CaGa2O4 in Fd-3m by ML-r²SCAN => lattice contribution to the permittivity ε_latt 8